Estimates for ideal, clean interfaces

film of HfIr<sub>3</sub>(111) [Pm-3m] on YbPd(111) [Pm-3m] by surrogate r2SCAN+rVV10 -> work of separation 3.22 J m-2
film of NbAs(101) [I4<sub>1</sub>md] on NaBr(100) [Fm-3m] by surrogate r2SCAN+rVV10 (remark: this method failed a lab check: work of separation) -> work of separation 0.35 J m-2